Machine-learning estimates, not calculations

Task: estimate the surrogate r2SCAN+rVV10 result for MoC(11-20) [P-6m2] on TiAl3(112) [I4/mmm].
Answer: W_sep 4.35 J m⁻²

Q: What does surrogate r2SCAN+rVV10 give for BaAg5(0001) [P6/mmm] on SnSe(010) [Cmcm] (remark: this method failed a lab check: work of separation)?
A: The W_sep is 0.93 J m⁻².

Q: What does surrogate r2SCAN+rVV10 give for a Co(0001) coating on N-ended Ta2N(−12−11) (remark: this method has passed no lab check, and failed one on pairs that react)?
A: The W_sep is 3.78 J m⁻².

Q: What does surrogate r2SCAN+rVV10 give for Mo(111) [Im-3m] on BaTiF6(10-10) [R-3m] (remark: this method failed a lab check: work of separation)?
A: The W_sep is 0.74 J m⁻².

Q: What does surrogate r2SCAN+rVV10 give for a Ce(001) coating on LaInO3(100) (remark: this method failed a lab check: a work of adhesion's change between two substrates)?
A: The W_sep is 2.81 J m⁻².

Q: What does surrogate r2SCAN+rVV10 give for Al(111) on V2O5(001) (shcherbinaite structure) (remark: this method failed a lab check: a work of adhesion's change between two substrates)?
A: The W_sep is 2.5 J m⁻².

Task: estimate the surrogate r2SCAN+rVV10 result for Ag(110) [Fm-3m] on Ag2F(01-11) [P-3m1].
Answer: W_sep 1.62 J m⁻²

Task: estimate the surrogate r2SCAN+rVV10 result for Cu2ZnSnS4(100) [I-4] on KI(100) [Fm-3m].
Answer: W_sep 0.18 J m⁻²

Task: estimate the surrogate r2SCAN+rVV10 result for Bi2Ir2O7(100) [Fd-3m] on In(001) [I4/mmm].
Answer: W_sep 2.04 J m⁻²

Task: estimate the surrogate r2SCAN+rVV10 result for P63/mmc CuS(0001) on P63/mmc Hf2S(0001).
Answer: W_sep 5.17 J m⁻²

Task: estimate the surrogate r2SCAN+rVV10 result for Ti3InN(100) [Pm-3m] on V(110) [Im-3m].
Answer: W_sep 4.49 J m⁻²

Task: estimate the surrogate r2SCAN+rVV10 result for WTe2(001) [Pmn21] on HoTl(111) [Pm-3m].
Answer: W_sep 1.07 J m⁻²